compound  symmetry  method  E_f [eV atom⁻¹]
triclinic V5TaBiGdO18  P1  ML-r2SCAN  -2.63
triclinic YZrSb2Pd2  P1  ML-r2SCAN  -1.00
monoclinic PtCoTe4  C2/m  ML-r²SCAN+rVV10  -0.29
HfZr6Zn5  Immm  ML-r2SCAN  -0.24
orthorhombic NH4CsF2  Pnma  ML-r2SCAN  -1.45
tetragonal ZrZnCuTe3  I41/acd  ML-r²SCAN+rVV10  -0.54
orthorhombic Mo3TiB2C2  Amm2  ML-r2SCAN  -0.51
Ba2Rh3PdSn4  P-4m2  ML-r2SCAN  -0.65